Neural-network predictions for possibly hypothetical materials (not simulated directly):

We ran ML-DFT-r2SCAN on Ge3UO6 (Pnma) and found that its bulk modulus is 28.7 GPa.
We ran an ML model of a learned potential on amorphous Si0.75Sc0.13Ta0.12OxNy (N/(N+O) = 0.27) and found that its density is 3.37 g/cc.
We ran ML-r²SCAN+rVV10 on Fr3CsSr2Pb2Br12 (P21/c) and found that its conduction-band effective mass is 0.78 m_0.
When Li4Mg4Ta3NbO16 (P1) is calculated with ML-r²SCANh (remark: without LO-TO splitting), the highest Γ-point phonon frequency is 868 cm^-1.
When CaSnO3/CaHf0.25Sn0.75O3 on SrZr0.75Hf0.25O3(001) is calculated with an ML model of a dielectric-dependent hybrid+SOC (remark: this method failed a lab check), the valence band step from CaHf0.25Sn0.75O3 to CaSnO3 is -0.03 eV.
When GaTiTaAs4 (Pmma) is calculated with ML-DFT-r2SCAN, the estimated band gap E_g is 0.00 eV.
When amorphous Ge29Te41S30 is calculated with ML-r²SCAN+rVV10 (remark: a learned potential made the glass), the elastic modulus is 19.8 GPa.
We ran ML-r²SCAN with HSE06 band edges on Sr on Ag's site in AgZn2InS4 (I-42m) (remark: further charges may be stable) and found that its (+/0) donor level above the valence band is 2.15 eV.
We ran ML-DFT-HSE06 on K3Y3US8 (R-3m) and found that its estimated band gap E_g is 2.51 eV.
When carbon incorporated on the phosphorus sublattice in AgCu2PS4 (I-42m) (in the growth that favours it most) is calculated with ML-r²SCAN with HSE06 band edges (remark: further charges may be stable), the defect formation enthalpy with the Fermi energy at midgap is 1.22 eV.
When GaGe(011) (Pnma) is calculated with ML-DFT-r2SCAN, the E_vac − E_F is 4.43 eV.
When TaNbSn (I4mm) is calculated with ML-DFT-r2SCAN, the ω_p is 3.68 eV.